Estimates, from a fitted model

Columns: ML-estimated room-temperature thermal conductivity [W/mK]; ML-estimated thermal expansion coefficient α [10⁻⁶/K]; ML-estimated enthalpy of formation [eV/atom]
hexagonal Sc₀.₂₆Al₀.₇₄N (#186) is 13 4.6 -1.70
Ta₂B₃I₆Cl₁₁F₁₄ is 0.8 27.8 -1.64
orthorhombic CeAs₀.₁SI₀.₉ (#61) is 0.9 16.4 -2.11
Sc₂Yb₂Gd₂Si₆O₂₁ is 4.0 3.3 -3.53
CoTe₃O₁₀ is 8 8.8 -1.15
Sm₀.₉Y₀.₁S is 16 13.9 -2.28
ScSbSe₃ is 1.3 13.4 -1.05
HfW₂O₆ is 6.0 5.0 -2.60
ZrTi3C4 is 34 8.0 -0.97
GaNaSe₂ is 1.6 20.7 -1.02
orthorhombic Fe₃SiCl₃.₀₄N₀.₉₆F (#62) is 1.9 16.0 -1.19
Ga0.25Al0.75Te is 3.9 14.8 -0.54
ZnS9 is 1.7 26.7 -0.19
PbPt₃Se₈ is 2.5 11.5 -0.38
BaGeIn2O6 is 2.9 8.2 -2.22
MnNb₂S₆ is 5.7 11.2 -1.09